Calculated results with some random noise added

approximate HSE06 hybrid DFT run on 2H-molybdenum disulfide (No. 194), niobium–hydrogen complex (Nb_Mo–Hᵢ) finished: E_b (energy cost of separating the pair) for neutral defects = 1.37 eV
approximate HSE06 hybrid DFT run on m-zirconia, carbon–tantalum complex (C_O–Ta_Zr) (remark: the host may rearrange around C_O(+4)) finished: E_b (energy cost of separating the pair) for (C_O-Ta_Zr)⁵⁺ formed from C_O⁴⁺ + Ta_Zr⁺ = 0.51 eV
approximate HSE06 hybrid DFT run on zinc-blende ZnSe (F-43m), Cl on Se's site next to In on Zn's site finished: E_b (energy cost of separating the pair) for (Cl_Se-In_Zn)²⁺ formed from Cl_Se⁺ + In_Zn⁺ = -0.68 eV
approximate HSE06 hybrid DFT run on monoclinic hafnium oxide, nitrogen–silicon complex (N_O–Si_Hf) (remark: some electrons of N_O–Si_Hf(-2) may be the host's own) finished: E_b (energy cost of separating the pair) for (N_O-Si_Hf)²⁻ formed from N_O⁻ + Si_Hf⁻ = -0.12 eV
approximate HSE06 hybrid DFT run on β-gallium oxide (No. 12), hafnium–oxygen complex (Hf_Ga–Oᵢ) finished: E_b (energy cost of separating the pair) for neutral defects = 1.59 eV
approximate HSE06 hybrid DFT run on 4H-silicon carbide, germanium–vacancy complex (Ge_Si–V_C) finished: E_b (energy cost of separating the pair) for (Ge_Si-V_C)⁰ formed from Ge_Si⁰ + V_C⁰ = 0.7 eV
approximate HSE06 hybrid DFT run on zinc-blende indium phosphide, carbon–hydrogen complex (C_P–Hᵢ) finished: E_b (energy cost of separating the pair) for neutral defects = 2.72 eV
approximate HSE06 hybrid DFT run on diamond cubic silicon, bismuth–zinc complex (Bi_Si–Zn_Si) finished: E_b (energy cost of separating the pair) for (Bi_Si-Zn_Si)⁰ formed from Bi_Si⁺ + Zn_Si⁻ = 0.45 eV
approximate HSE06 hybrid DFT run on alpha-alumina, lanthanum–zirconium complex (La_Al–Zr_Al) finished: E_b (energy cost of separating the pair) for (La_Al-Zr_Al)⁻ formed from La_Al⁰ + Zr_Al⁻ = 0.76 eV
approximate HSE06 hybrid DFT run on c-indium oxide, hydrogen–oxygen complex (Hᵢ–Oᵢ) finished: E_b (energy cost of separating the pair) for (Hᵢ-Oᵢ)⁻ formed from Hᵢ⁺ + Oᵢ²⁻ = 1.4 eV
approximate HSE06 hybrid DFT run on wurtzite zinc oxide, nitrogen–silicon complex (N_O–Si_Zn) finished: E_b (energy cost of separating the pair) for E_F at the CBM = 1.75 eV
approximate HSE06 hybrid DFT run on sinoite (disilicon dinitride oxide), oxygen–vacancy complex (O_N–V_Si) (remark: O_N–v_Si can rearrange into a lower defect; v_Si can rearrange into a lower defect) finished: E_b (energy cost of separating the pair) for (O_N-V_Si)⁺ formed from O_N⁺ + V_Si⁰ = 2.24 eV
approximate HSE06 hybrid DFT run on h-boron nitride (No. 194), aluminum–aluminum complex (Al_B–Al_B) (remark: Al_B–Al_B(-1) has rearranged away from the named sites) finished: E_b (energy cost of separating the pair) for (Al_B-Al_B)⁻ formed from Al_B⁻ + Al_B⁰ = 1.18 eV
approximate HSE06 hybrid DFT run on A-lanthanum oxide, fluorine–zirconium complex (F_O–Zr_La) (remark: a level of F_O–Zr_La(-2) may be missing) finished: E_b (energy cost of separating the pair) for (F_O-Zr_La)²⁻ formed from F_O⁻ + Zr_La⁻ = 0.19 eV
approximate HSE06 hybrid DFT run on cubic scandium oxide, silicon–vacancy complex (Si_Sc–V_Sc) finished: E_b (energy cost of separating the pair) for E_F at midgap = 1.18 eV
approximate HSE06 hybrid DFT run on rutile TiO2 (P42/mnm), vacancy of O next to a vacancy of Ti (remark: sensitive to the host's soft mode; the host may rearrange around v_O–v_Ti(0); the host may rearrange around v_Ti(0)) finished: E_b (energy cost of separating the pair) for neutral defects = 4.44 eV
approximate HSE06 hybrid DFT run on zinc-blende gallium arsenide, zinc–lithium complex (Zn_Ga–Liᵢ) finished: E_b (energy cost of separating the pair) for (Zn_Ga-Liᵢ)⁰ formed from Zn_Ga⁻ + Liᵢ⁺ = 0.47 eV
approximate HSE06 hybrid DFT run on zircon-type ZrSiO₄, aluminum–phosphorus complex (Al_Si–P_Si) finished: E_b (energy cost of separating the pair) for (Al_Si-P_Si)⁺ formed from Al_Si⁰ + P_Si⁺ = 0.06 eV
approximate HSE06 hybrid DFT run on tetragonal hafnium silicate (HfSiO₄) (No. 141), nitrogen–hydrogen complex (N_O–Hᵢ) (remark: N_O–H_i(+6) may not be converged; the host may rearrange around N_O–H_i(+6); N_O(+5) may not be converged; the host may rearrange around N_O(+5)) finished: E_b (energy cost of separating the pair) for (N_O-Hᵢ)⁶⁺ formed from N_O⁵⁺ + Hᵢ⁺ = -1.18 eV
approximate HSE06 hybrid DFT run on HfZrO4 (Pc), F on O's site next to a vacancy of Hf, an ordered alloy (remark: F_O–v_Hf can rearrange into a lower defect; v_Hf can rearrange into a lower defect) finished: E_b (energy cost of separating the pair) for E_F at midgap = 1.76 eV
approximate HSE06 hybrid DFT run on cuprite cuprous oxide, zinc–zinc complex (Zn_Cu–Zn_Cu) finished: E_b (energy cost of separating the pair) for (Zn_Cu-Zn_Cu)²⁺ formed from Zn_Cu⁺ + Zn_Cu⁺ = 0.38 eV
approximate HSE06 hybrid DFT run on hexagonal gallium nitride, cadmium–manganese complex (Cd_Ga–Mn_Ga) finished: E_b (energy cost of separating the pair) for (Cd_Ga-Mn_Ga)⁰ formed from Cd_Ga⁻ + Mn_Ga⁺ = 0.76 eV
approximate HSE06 hybrid DFT run on zinc-blende GaP (F-43m), N on P's site next to a vacancy of Ga (remark: N_P–v_Ga can rearrange into a lower defect; v_Ga can rearrange into a lower defect) finished: E_b (energy cost of separating the pair) for E_F at the CBM = 0.42 eV
approximate HSE06 hybrid DFT run on zinc-blende SiGe (F-43m), B on Ge's site next to a vacancy of Si, an ordered alloy finished: E_b (energy cost of separating the pair) for E_F at midgap = -0.12 eV